{"compound": "4H-SiC covered by a-TmO1.29N0.14", "method": "ML-r2SCAN with hybrid band edges", "remark": "a learned potential made the glass; this method failed a lab check; 4f levels left out", "electron tunneling barrier [eV]": 0.0}
{"compound": "MoS2 monolayer covered by a-Y0.7Ti0.3O1.2N0.3", "method": "ML-r2SCAN with hybrid band edges", "remark": "a learned potential made the glass; this method failed a lab check", "electron tunneling barrier [eV]": 2.6}
{"compound": "GaN covered by a-Sc0.9Sn0.1O1.55", "method": "ML-r2SCAN with hybrid band edges", "remark": "a learned potential made the glass; this method failed a lab check", "electron tunneling barrier [eV]": 1.3}
{"compound": "WS2 monolayer covered by a-Y2O3", "method": "ML-r2SCAN with hybrid band edges", "remark": "a learned potential made the glass; this method failed a lab check", "electron tunneling barrier [eV]": 3.1}
{"compound": "amorphous Hf0.6Y0.4O1.54N0.17 on 4H-SiC", "method": "ML-r2SCAN with hybrid band edges", "remark": "a learned potential made the glass; this method failed a lab check", "electron tunneling barrier [eV]": 0.4}
{"compound": "WS2 monolayer covered by a-Zr0.7Sr0.3O1.7", "method": "ML-r2SCAN with hybrid band edges", "remark": "a learned potential made the glass; this method failed a lab check", "electron tunneling barrier [eV]": 2.7}
{"compound": "MoSe2 monolayer covered by a-Y0.9La0.1O1.5", "method": "ML-r2SCAN with hybrid band edges", "remark": "a learned potential made the glass; this method failed a lab check", "electron tunneling barrier [eV]": 3.1}
{"compound": "GaN covered by a-P0.9Er0.1O2.4", "method": "ML-r2SCAN with hybrid band edges", "remark": "a learned potential made the glass; this method failed a lab check; 4f levels left out", "electron tunneling barrier [eV]": 4.8}
{"compound": "4H-SiC covered by a-Si0.9Mg0.1O1.16N0.5", "method": "ML-r2SCAN with hybrid band edges", "remark": "a learned potential made the glass; this method failed a lab check", "electron tunneling barrier [eV]": 2.4}
{"compound": "Si covered by a-Nb0.7Mg0.3O2.05", "method": "ML-r2SCAN with hybrid band edges", "remark": "a learned potential made the glass; this method failed a lab check", "electron tunneling barrier [eV]": 0.4}
{"compound": "GaN covered by a-Ba0.8Ga0.2O0.8N0.2", "method": "ML-r2SCAN with hybrid band edges", "remark": "a learned potential made the glass; this method failed a lab check", "electron tunneling barrier [eV]": 0.3}
{"compound": "4H-SiC covered by a-Si0.9Ge0.1O2", "method": "ML-r2SCAN with hybrid band edges", "remark": "a learned potential made the glass; this method failed a lab check", "electron tunneling barrier [eV]": 2.6}
{"compound": "4H-SiC covered by a-Nd0.7Si0.3O1.65", "method": "ML-r2SCAN with hybrid band edges", "remark": "a learned potential made the glass; this method failed a lab check; 4f levels left out", "electron tunneling barrier [eV]": 1.0}
{"compound": "InAs covered by a-Zr0.6Al0.4O1.8", "method": "ML-r2SCAN with hybrid band edges", "remark": "a learned potential made the glass; this method failed a lab check", "electron tunneling barrier [eV]": 3.2}
{"compound": "amorphous Hf0.7Ti0.3O1.45N0.36 on 4H-SiC", "method": "ML-r2SCAN with hybrid band edges", "remark": "a learned potential made the glass; this method failed a lab check", "electron tunneling barrier [eV]": -0.2}
{"compound": "amorphous Zr0.9Ge0.1O1.71N0.19 on monolayer WS2", "method": "ML-r2SCAN with hybrid band edges", "remark": "a learned potential made the glass; this method failed a lab check", "electron tunneling barrier [eV]": 1.3}
{"compound": "SiGe3 covered by a-Nb0.9Sc0.1O2.4", "method": "ML-r2SCAN with hybrid band edges", "remark": "a learned potential made the glass; this method failed a lab check", "electron tunneling barrier [eV]": 0.8}
{"compound": "Ge covered by a-YScO3", "method": "ML-r2SCAN with hybrid band edges", "remark": "a learned potential made the glass; this method failed a lab check", "electron tunneling barrier [eV]": 2.6}
{"compound": "GaAs covered by a-Ga0.7Mg0.3O1.35", "method": "ML-r2SCAN with hybrid band edges", "remark": "a learned potential made the glass; this method failed a lab check", "electron tunneling barrier [eV]": 0.3}
{"compound": "4H-SiC covered by a-Si0.7Al0.3O1.13N0.48", "method": "ML-r2SCAN with hybrid band edges", "remark": "a learned potential made the glass; this method failed a lab check", "electron tunneling barrier [eV]": 2.0}
{"compound": "MoTe2 monolayer covered by a-Ge0.8Si0.2O1.22N0.52", "method": "ML-r2SCAN with hybrid band edges", "remark": "a learned potential made the glass; this method failed a lab check", "electron tunneling barrier [eV]": 0.3}
{"compound": "4H-SiC covered by a-Si0.6Hf0.4O1.45N0.36", "method": "ML-r2SCAN with hybrid band edges", "remark": "a learned potential made the glass; this method failed a lab check", "electron tunneling barrier [eV]": 1.6}
{"compound": "GaP covered by a-SrO", "method": "ML-r2SCAN with hybrid band edges", "remark": "a learned potential made the glass; this method failed a lab check", "electron tunneling barrier [eV]": 0.5}
{"compound": "amorphous Ti0.7Hf0.3O2 on InGaAs2", "method": "ML-r2SCAN with hybrid band edges", "remark": "a learned potential made the glass; this method failed a lab check", "electron tunneling barrier [eV]": 1.7}